Estimated by a model fitted to DFT

cubic TiRu(110) deposited on tetragonal CuAl2(211) by surrogate r2SCAN+rVV10 => work of separation 3.85 J/m²
cubic CdSe(110) deposited on rhombohedral LaAlO3(11-20) by surrogate r2SCAN+rVV10 => work of separation 0.8 J/m²
cubic Ta(100) deposited on hexagonal ZnO(11-20) by surrogate r2SCAN+rVV10 (remark: this method failed a lab check: work of separation) => work of separation 3.07 J/m²
Fddd BaAu2P4(011) on R-3m CdCl2(0001) by surrogate r2SCAN+rVV10 => work of separation 0.24 J/m²
Fm-3m Al(100) on Fm-3m LaBi(100) by surrogate r2SCAN+rVV10 => work of separation 1.14 J/m²
rhombohedral Sr2NI(0001) deposited on rhombohedral Al2O3(0001) by surrogate r2SCAN+rVV10 => work of separation 0.27 J/m²
I41/a BaWO4(001) on P-3m1 MgBe2N2(10-11) by surrogate r2SCAN+rVV10 => work of separation 0.66 J/m²
trigonal SiTe2(01-11) deposited on tetragonal MoSi2(101) by surrogate r2SCAN+rVV10 => work of separation 1.56 J/m²
cubic ErSb(100) deposited on orthorhombic BaPd(010) by surrogate r2SCAN+rVV10 => work of separation 0.95 J/m²
Ba(110) on top of PdCoO2(01−12) by surrogate r2SCAN+rVV10 (remark: this method has passed no lab check, and failed one on pairs that react) => work of separation 2.21 J/m²
rhombohedral Bi(0001) deposited on orthorhombic BaZnOS(110) by surrogate r2SCAN+rVV10 (remark: this method failed a lab check: work of separation) => work of separation 0.51 J/m²
rhombohedral KSmS2(10-14) deposited on tetragonal SrS2(001) by surrogate r2SCAN+rVV10 => work of separation 0.5 J/m²